Estimated by a model fitted to DFT

At the ML-estimated HSE06 level, Hf(C) diffusing via V(C) in the -1 charge state in SiC (4H) shows a rate-limiting migration barrier of 4.47 eV.